# Surrogate-model predictions for possibly hypothetical materials (not simulated directly)

crystal & symmetry & method & average electron effective mass [mₑ] \\
\hline
CrH$_{2}$O$_{6}$Os & P-1 & ML-r2SCAN meta-GGA & 2.07 \\
Ag$_{3}$BF$_{9}$Mn$_{2}$ & P-3m1 & ML-r2SCAN+U & 0.54 \\
Bi$_{3}$GeRb$_{3}$S$_{8}$ & P-1 & ML-r2SCAN+rVV10 & 0.67 \\
Rb2Cu2Ni2Mo3O14 & C2/m & ML-r2SCAN+U & 22.4 \\
CaFe2WSb(PO4)6 & P1 & ML-r2SCAN+U & 11.9 \\
Al$_{2}$Cd$_{2}$S$_{5}$ & R3m & ML-r2SCAN+rVV10 & 0.260 \\
Er$_{6}$Mg$_{7}$S$_{18}$Zn$_{2}$ & P3m1 & ML-r2SCAN meta-GGA & 0.57 \\
SSe$_{3}$Sn$_{2}$ & Pm & ML-r2SCAN+rVV10 & 0.43 \\
KPuSe$_{4}$ & P4/nbm & ML-r2SCAN+rVV10 & 5.3 \\
Sr2Ca6CdO12 & P21 & ML-HSE06 with spin-orbit coupling where it matters, over all directions & 1.66 \\
Cl$_{6}$IMnRb & P1 & ML-r2SCAN+U+rVV10 & 3.7 \\
Hg3Fe2O6 & I4/mmm & ML-r2SCAN+U & 0.42 \\
K3Li3N2O8 & Pbcn & ML-r2SCAN meta-GGA & 1.03 \\
C$_{10}$H$_{14}$S$_{2}$ & C2/c & ML-r2SCAN+rVV10 & 2.40 \\
Ba$_{5}$Nd$_{8}$O$_{21}$Sr$_{4}$ & I4/m & ML-r2SCAN+U & 0.95 \\
BiNaS$_{2}$ & P2$_{1}$/c & ML-r2SCAN+rVV10 & 0.37 \\